# Values estimated by a neural network for materials that may not exist (not calculations)

Calculations on trigonal AgMn(PO<sub>4</sub>)<sub>2</sub> (space group P321, trigonal) with ML-r2SCAN meta-GGA (remark: without LO-TO splitting) yield a top zone-centre optical mode of 1121 cm⁻¹.
Calculations on orthorhombic Ga<sub>4</sub>Ge<sub>51</sub>Pb<sub>3</sub> (space group P2<sub>1</sub>2<sub>1</sub>2<sub>1</sub>, orthorhombic) with ML-r2SCAN meta-GGA (remark: without LO-TO splitting) yield a top zone-centre optical mode of 307 cm⁻¹.
Calculations on monoclinic Hf<sub>5</sub>Te<sub>5</sub>PtF<sub>8</sub> (space group P2<sub>1</sub>/m, monoclinic) with ML-r2SCAN+rVV10 (remark: without LO-TO splitting) yield a top zone-centre optical mode of 498 cm⁻¹.
Calculations on cubic Cr<sub>3</sub>Au (space group Pm-3n, cubic) with ML-r2SCAN meta-GGA (remark: without LO-TO splitting) yield a top zone-centre optical mode of 246 cm⁻¹.
With ML-r2SCANh, we obtain for rhombohedral RaAcGaTiO<sub>6</sub> (space group R3, rhombohedral) (remark: without LO-TO splitting) a top zone-centre optical mode of 749 cm⁻¹.
With ML-r2SCAN meta-GGA, we obtain for hexagonal Al<sub>7</sub>In<sub>7</sub>FeO<sub>23</sub> (space group P6<sub>3</sub>cm, hexagonal) (remark: without LO-TO splitting) a top zone-centre optical mode of 826 cm⁻¹.
With ML-HSE06 hybrid DFT, we obtain for orthorhombic PbY<sub>2</sub>Ti<sub>4</sub>O<sub>12</sub> (space group Amm2, orthorhombic) (remark: without LO-TO splitting) a top zone-centre optical mode of 835 cm⁻¹.
Calculations on monoclinic NaVS<sub>6</sub> (space group Cc, monoclinic) with ML-r2SCAN meta-GGA (remark: without LO-TO splitting) yield a top zone-centre optical mode of 540 cm⁻¹.
Calculations on monoclinic Ba<sub>2</sub>GeO<sub>4</sub> (space group P2<sub>1</sub>/m, monoclinic) with ML-r2SCAN meta-GGA (remark: without LO-TO splitting) yield a top zone-centre optical mode of 747 cm⁻¹.
With ML-r2SCAN meta-GGA, we obtain for orthorhombic LaAu<sub>2</sub> (space group Imma, orthorhombic) (remark: without LO-TO splitting) a top zone-centre optical mode of 137 cm⁻¹.
With ML-r2SCAN+U, we obtain for monoclinic MnAs<sub>2</sub>O<sub>8</sub> (space group C2/c, monoclinic) (remark: without LO-TO splitting) a top zone-centre optical mode of 984 cm⁻¹.
With ML-r2SCAN+rVV10, we obtain for monoclinic Ba<sub>2</sub>Ga<sub>2</sub>Ge<sub>2</sub>Te<sub>7</sub> (space group C2/c, monoclinic) (remark: without LO-TO splitting) a top zone-centre optical mode of 238 cm⁻¹.
With ML-r2SCAN meta-GGA, we obtain for Sr6InFe(BO3)6 (space group P-1) (remark: without LO-TO splitting) a top zone-centre optical mode of 1372 cm⁻¹.
With ML-r2SCAN meta-GGA, we obtain for monoclinic K<sub>2</sub>Na<sub>2</sub>PrNbO<sub>7</sub> (space group P2<sub>1</sub>/c, monoclinic) (remark: without LO-TO splitting) a top zone-centre optical mode of 874 cm⁻¹.
Calculations on triclinic Gd<sub>2</sub>AsO<sub>5</sub> (space group P-1, triclinic) with ML-r2SCAN meta-GGA (remark: without LO-TO splitting) yield a top zone-centre optical mode of 825 cm⁻¹.
Calculations on triclinic BaNdInS<sub>4</sub> (space group P1, triclinic) with ML-r2SCAN meta-GGA (remark: without LO-TO splitting) yield a top zone-centre optical mode of 349 cm⁻¹.
Calculations on tetragonal ZnN<sub>2</sub> (space group P4<sub>3</sub>2<sub>1</sub>2, tetragonal) with ML-r2SCANh (remark: without LO-TO splitting) yield a top zone-centre optical mode of 1524 cm⁻¹.
Calculations on Ca2I3Cl (space group C2/m) with ML-r2SCAN+rVV10 (remark: without LO-TO splitting) yield a top zone-centre optical mode of 233 cm⁻¹.
With ML-r2SCAN meta-GGA, we obtain for triclinic Li<sub>4</sub>V<sub>2</sub>O<sub>7</sub> (space group P-1, triclinic) (remark: without LO-TO splitting) a top zone-centre optical mode of 948 cm⁻¹.
Calculations on trigonal Ba<sub>3</sub>Zn<sub>4</sub>Co<sub>2</sub>O<sub>10</sub> (space group P3<sub>1</sub>21, trigonal) with ML-r2SCAN meta-GGA (remark: without LO-TO splitting) yield a top zone-centre optical mode of 692 cm⁻¹.
With ML-r2SCAN meta-GGA, we obtain for orthorhombic MgAl<sub>2</sub>SiC<sub>3</sub> (space group Pnma, orthorhombic) (remark: without LO-TO splitting) a top zone-centre optical mode of 896 cm⁻¹.
With ML-r2SCAN meta-GGA, we obtain for SrAlNbO5 (space group C2/c) (remark: without LO-TO splitting) a top zone-centre optical mode of 911 cm⁻¹.
With ML-r2SCANh, we obtain for rhombohedral Sr<sub>3</sub>MgO<sub>4</sub> (space group R-3c, rhombohedral) (remark: without LO-TO splitting) a top zone-centre optical mode of 538 cm⁻¹.
Calculations on CrMg6H16 (space group P-1) with ML-r2SCAN+rVV10 (remark: without LO-TO splitting) yield a top zone-centre optical mode of 1915 cm⁻¹.
With ML-r2SCAN meta-GGA, we obtain for monoclinic Ga<sub>2</sub>RuO<sub>6</sub> (space group P2<sub>1</sub>/c, monoclinic) (remark: without LO-TO splitting) a top zone-centre optical mode of 770 cm⁻¹.
With ML-r2SCAN+U, we obtain for monoclinic Cd<sub>3</sub>Co<sub>2</sub>O<sub>6</sub> (space group C2/c, monoclinic) (remark: without LO-TO splitting) a top zone-centre optical mode of 605 cm⁻¹.
Calculations on trigonal V<sub>9</sub>Ni<sub>18</sub>Ge<sub>2</sub>Au (space group P-3m1, trigonal) with ML-r2SCAN meta-GGA (remark: without LO-TO splitting) yield a top zone-centre optical mode of 321 cm⁻¹.
With ML-r2SCAN meta-GGA, we obtain for hexagonal ZnSnS<sub>2</sub> (space group P6<sub>3</sub>mc, hexagonal) (remark: without LO-TO splitting) a top zone-centre optical mode of 326 cm⁻¹.
With ML-r2SCAN meta-GGA, we obtain for KNaHo2Si2O8 (space group C2/c) (remark: without LO-TO splitting) a top zone-centre optical mode of 1043 cm⁻¹.
With ML-r2SCAN+U, we obtain for hexagonal Hf<sub>3</sub>TiO<sub>8</sub> (space group P6<sub>3</sub>mc, hexagonal) (remark: without LO-TO splitting) a top zone-centre optical mode of 794 cm⁻¹.
With ML-r2SCAN+U, we obtain for triclinic Y<sub>4</sub>FeGa<sub>3</sub>O<sub>12</sub> (space group P-1, triclinic) (remark: without LO-TO splitting) a top zone-centre optical mode of 678 cm⁻¹.
Calculations on Y5V5Mo6O30 (space group P42/mnm) with ML-r2SCAN meta-GGA (remark: without LO-TO splitting) yield a top zone-centre optical mode of 790 cm⁻¹.